Surrogate-model predictions

ML-estimated HSE06 run on 3C-SiC (No. 216), N_C-Cr_i associate (remark: shallow levels aren't counted) finished: charge-state transition level (3+/2+) referenced to the VBM = 0.33 eV
estimated HSE06 run on alpha-GaN, V_Ga-V_Ga associate (remark: shallow levels aren't counted) finished: charge-state transition level (1+/0) referenced to the VBM = 0.5 eV
estimated HSE06 run on quartz (SiO2) (No. 154), Be_Si-H_i associate finished: E_bind (positive = bound) for (Be_Si-H_i)^1+ formed from Be_Si^0 + H_i^1+ = 1.31 eV
ML-estimated HSE06 run on monoclinic HfO2, Sc_Hf-Co_i associate finished: E_bind (positive = bound) for n-type limit, E_F = E_c = 0.09 eV
ML-estimated HSE06 run on cassiterite (SnO2), Cl_O-Fe_Sn associate (remark: shallow levels aren't counted) finished: charge-state transition level (2+/1+) referenced to the VBM = 0.45 eV
surrogate HSE06 run on HfZrO4 (No. 7), Ge_Zr-Na_i associate, an ordered alloy (remark: shallow levels aren't counted) finished: charge-state transition level (1+/1−) referenced to the VBM = 4.01 eV
estimated HSE06 run on wurtzite ZnO, Li_Zn-Se_O associate (remark: shallow levels aren't counted) finished: charge-state transition level (0/1−) referenced to the VBM = 1.24 eV
surrogate r2SCAN run on AlN (No. 186), molybdenum diffusing interstitially, wurtzite, net charge 0 finished: migration barrier = 2.19 eV
surrogate HSE06 run on corundum (Al2O3), Ga_Al-La_Al associate (remark: shallow levels aren't counted) finished: charge-state transition level (2+/1+) referenced to the VBM = 0.35 eV
estimated HSE06 run on zircon-type HfSiO4, Mg_Si-Ti_Hf associate finished: E_bind (positive = bound) for (Mg_Si-Ti_Hf)^0 formed from Mg_Si^0 + Ti_Hf^0 = 0.73 eV
surrogate HSE06 run on monoclinic Ga2O3, Sr_Ga-O_i associate finished: E_bind (positive = bound) for (Sr_Ga-O_i)^1- formed from Sr_Ga^1- + O_i^0 = 0.48 eV
ML-predicted HSE06 run on monoclinic ZrO2 (P21/c), Ge on Zr's site next to In on Zr's site (remark: shallow levels aren't counted) finished: charge-state transition level (2+/1+) referenced to the VBM = 0.26 eV
ML-estimated HSE06 run on zinc-blende GaAs, Sc_Ga-V_Ga associate (remark: shallow levels aren't counted) finished: charge-state transition level (2−/3−) referenced to the VBM = 0.72 eV
ML-predicted HSE06 run on CaF2 (Fm-3m), As on Ca's site next to S on F's site (remark: shallow levels aren't counted) finished: charge-state transition level (4+/2+) under the CBM = 7.54 eV
surrogate HSE06 run on diamond cubic Si, Cu_i-Fe_i associate finished: E_bind (positive = bound) for neutral defects = 0.42 eV
ML-HSE06 run on h-BN, O_N-Na_i associate (remark: shallow levels aren't counted) finished: charge-state transition level (1+/0) under the CBM = 2.26 eV
ML-predicted HSE06 run on ZnSe (No. 216), manganese diffusing interstitially, zinc-blende, singly positive finished: migration barrier = 0.48 eV
ML-predicted HSE06 run on bixbyite In2O3 (Ia-3), Cd on In's site next to interstitial O (remark: shallow levels aren't counted) finished: charge-state transition level (0/1−) referenced to the VBM = 1.72 eV
ML-HSE06 run on tungstenite (WS2) (No. 194), Ga_W-N_i associate finished: E_bind (positive = bound) for (Ga_W-N_i)^1- formed from Ga_W^1- + N_i^0 = 1.17 eV
surrogate HSE06 run on tetragonal SrTiO3, Cd_Ti-Cd_Ti associate finished: E_bind (positive = bound) for (Cd_Ti-Cd_Ti)^0 formed from Cd_Ti^0 + Cd_Ti^0 = 0.43 eV
ML-HSE06 run on InGaZnO4 (P2/m), Al on Ga's site next to interstitial Mn, an ordered alloy finished: E_bind (positive = bound) for neutral defects = 0.04 eV
ML-estimated HSE06 run on 2H-WSe2 (No. 194), La_W-O_Se associate (remark: shallow levels aren't counted) finished: charge-state transition level (0/1−) referenced to the VBM = 0.42 eV